Properties predicted by machine learning for known or invented materials

Ti3TcNi21Ir (space group Pm), Ni and Ti on each other's sites, charge: 0 by ML-r²SCAN → E_f (close antisite pair) 0.10 eV
Bi₆Mg₃Lu₂O₁₅ (space group P1, triclinic) by ML-r²SCAN → high-frequency dielectric constant ε_∞ (r2SCAN) 4.96
Nb₇LuO₁₉ (space group P-6c2, hexagonal) by ML-r²SCAN → shear modulus of elasticity 46.6 GPa
RbOH·4H₂O (space group P2₁/c, monoclinic) by ML-r²SCAN+rVV10 (remark: without LO-TO splitting) → highest optical phonon frequency at Γ 3647 cm⁻¹
amorphous Te60Ti40 oxide by ML-r²SCAN+rVV10 (remark: a learned potential made the glass) → Young modulus 60 GPa
Ca₉₁B₉ metallic glass by ML-r²SCAN (remark: a learned potential made the glass; the modulus is about 15% above a fully relaxed glass's) → Young modulus 17.8 GPa
MnVPO6 (space group P1) by ML-r²SCAN → estimated E_gap 0.55 eV
body-centered cubic Ge (space group Im-3m, cubic), dilute La solute by ML-r²SCAN → impurity solution energy relative to its pure element -0.19 eV
InAlP (In content 12.5%)/In₀.₆₈₇₅Al₀.₀₆₂₅Ga₀.₂₅As₀.₆₈₇₅Sb₀.₃₁₂₅ interface on a (001) GaSb substrate by ML-HSE06+SOC (remark: this method failed a lab check) → conduction-band edge of In₀.₆₈₇₅Al₀.₀₆₂₅Ga₀.₂₅As₀.₆₈₇₅Sb₀.₃₁₂₅ above that of In₀.₁₂₅Al₀.₈₇₅P -0.30 eV
SrS₂C₂N₂ (space group C2/c, monoclinic), O(N) by ML-HSE06 (remark: further charges may be stable) → (0/-) charge transition level above the VBM 3.36 eV
(010) ordered Ba₁.₅Sr₀.₅In surface (space group Pmc2₁, orthorhombic) by ML-r²SCAN → surface energy 0.42 J/m²
HfPo₂ (space group P6₃mc, hexagonal) by ML-r²SCAN → Drude plasma frequency 1.20 eV